These calculated values have been blurred a little, so none is exact

In2O3 in Ia-3, -3 state of vacancy-mediated La_In (V_In partner), bixbyite / approximate HSE06 / activation energy for migration (in all three dimensions) 2.59 eV
zinc-blende ZnS, vacancy-assisted Al on Zn sites (with V_Zn) carrying total charge -1 / approximate HSE06 / rate-limiting migration barrier (in all three dimensions) 1.2 eV
ZrO2, Au_i in the +3 charge state, monoclinic / approximate r2SCAN / hopping barrier for long-range diffusion (within the (1 0 0) plane) 3.69 eV
Al in Fm-3m, He interstitial, fcc / approximate r2SCAN / hopping barrier for long-range diffusion (in all three dimensions) 0.06 eV
BeO, interstitial Ru atoms in charge state +1, wurtzite, unpaired electrons: 1 / approximate r2SCAN / activation energy for migration (within the (0 0 1) plane) 0.93 eV
Ge in Fd-3m, interstitial H, q = -1, diamond-cubic / approximate r2SCAN / energy barrier for diffusion (excluding formation) (in all three dimensions) 0.64 eV
hcp Co, Ag_Co–V_Co pair / approximate r2SCAN / hopping barrier for long-range diffusion (within the (0 0 1) plane) 0.97 eV
silicon, O_Si–V_Si complex carrying total charge 0, unpaired electrons: 2 / approximate r2SCAN (remark: If the spin changes on the way, to 0 unpaired electrons, the barrier in r2SCAN could be as low as 1.97 eV; If the spin changes on the way, to 0 unpaired electrons, the barrier in HSE06 could be as low as 2.16 eV; In r2SCAN, in the smaller cell, this record's own spin lies at only 1.89 eV at the highest saddle of the path with 0 unpaired electrons) / migration barrier (in all three dimensions) 2.45 eV
orthorhombic Si2N2O, interstitial F, q = -1 / approximate HSE06 / migration barrier (along [0 0 1]) 0.83 eV
zinc-blende GaSb, 0 state of C on interstitial sites / approximate HSE06 / kinetic barrier to long-range diffusion (in all three dimensions) 0.52 eV
anatase TiO2, N interstitial [-1] / approximate HSE06 / energy barrier for diffusion (excluding formation) (within the (0 0 1) plane) 2.25 eV
Cu2O, Au_i, q = -1, cuprite / approximate r2SCAN (remark: The lowest form's or the saddle's largest moves, in the smaller cell and then in HSE06, add up to over 0.8 Å, so HSE06's value is less sure) / rate-limiting migration barrier (in all three dimensions) 0.68 eV
TaN in P-6m2, vacancy-mediated manganese diffusion, WC-type, on Ta's site, paired with a vacancy of Ta / approximate r2SCAN / activation energy for migration (within the (0 0 1) plane) 3.33 eV
Y2O3 in Ia-3, La interstitial in the +3 charge state, bixbyite / approximate r2SCAN / migration barrier (in all three dimensions) 2.03 eV
bulk 2H-WS2, +1 state of mobile interstitial In / approximate r2SCAN (remark: r2SCAN's barrier changed by -0.28 eV from the smaller supercell to the larger, so it may not be converged in the cell's size) / hopping barrier for long-range diffusion (within the (0 0 1) plane) 1.49 eV